Approximate values from a learned model for materials that may not exist (not calculations)

ML-r²SCAN+rVV10 predicts that the Bi3Fe3Ru2S13(0001) surface (P312) has a surface energy γ of 0.38 J/m².
ML-DFT-r2SCAN gives Ca and La on each other's sites in Ca3La7Ga6Sn2Pt3 (C2/m) (charge: 0) a formation energy of a pair of neighbouring anti-site defects of 0.09 eV.
an ML model of a dielectric-dependent hybrid + SOC predicts that a β-(AlxGa1−x)2O3 (x = 0.25)/β-Al0.75In0.5Ga0.75O3 heterostructure, (010) orientation, at the in-plane lattice constant of β-In0.25Ga1.75O3 (remark: this method failed a lab check) has a ΔEv (β-Al0.5Ga1.5O3 relative to β-Al0.75In0.5Ga0.75O3) of 0.07 eV.
ML-DFT-r2SCAN predicts that the Rb2HgGe(100) surface (Cmcm) has an E_vac − E_VBM of 1.51 eV.
ML-DFT-r2SCAN predicts that crystalline CrZr on amorphous ZrO2 (remark: a learned potential made the glass) has an unrelaxed W_sep of 4.22 J/m².
ML-DFT-r2SCAN predicts that Gd2Dy3Mg10Cu45 (P-6m2) (remark: 4f levels left out) has an estimated energy gap of 0.00 eV.
ML-r²SCAN+rVV10 gives a neutral S vacancy in ScGeS3 (P21/c) (S-rich) an energy of formation of 1.53 eV.
ML-DFT-r2SCAN gives crystalline TiV on amorphous HfO2 with 4.5 O/nm² between them (remark: a learned potential made the glass; this method failed a lab check) an effective work function of 3.64 eV.